Values estimated by a neural network for possibly hypothetical materials.

formula & symmetry & system & theory & remark & result \\
\hline
K2Mg3H8 & Cmmm & - & ML-HSE06 & - & predicted band gap 4.1 eV \\
TiB$_{2}$ contact on Cd$_{2}$SeTe (001) & - & - & ML-r2SCAN & - & interface energy 2.0 J/m² \\
Al$_{7}$As$_{16}$CdGa$_{7}$Si & C2, No. 5 & - & ML-r2SCAN & - & formation energy -0.5 eV per atom \\
double-layer Mg$_{3}$Si$_{4}$O$_{10}$(OH)$_{2}$ & - & - & ML-r²SCAN+rVV10 & this method failed a lab check & work of separation 0.25 J/m² \\
Hf5VN3 & C2/m & neutral N vacancy, N-rich & ML-r2SCAN & - & formation energy 4.0 eV \\
Mg$_{2}$O$_{7}$Ta$_{2}$ & Cmcm, No. 63 & - & ML-GW (G0W0@HSE06) & - & predicted band gap 5.8 eV \\
Mo$_{6}$NiTe$_{8}$ & P1, No. 1 & - & ML-HSE06 & - & predicted band gap 0.0 eV \\
Li$_{3}$O$_{8}$S$_{2}$Zn & Fddd, No. 70 & - & ML-r²SCAN+U & - & predicted band gap 2.3 eV \\
interface of β-Al$_{0.5}$In$_{0.25}$Ga$_{1.25}$O$_{3}$ with β-Al$_{1.5}$In$_{0.5}$O$_{3}$ on a (010) β-Ga$_{2}$O$_{3}$ substrate & - & - & an ML model of a dielectric-dependent hybrid with spin–orbit coupling & this method failed a lab check & hole barrier from the first layer into the second 0.3 eV \\
K (110)/C-terminated ζ-Fe2N-type W$_{2}$C (110) interface & - & - & ML-r²SCAN+rVV10 & this method failed a lab check & work of separation 1.2 J/m² \\
In$_{3}$O$_{8}$Sn$_{3}$Ta$_{2}$ & P6$_{3}$/mcm, No. 193 & - & ML-r²SCAN+rVV10 & - & bulk modulus 67 GPa \\
N$_{2}$O$_{9}$Pt$_{2}$ & C2/m, No. 12 & - & ML-HSEsol & - & formation energy -0.3 eV per atom \\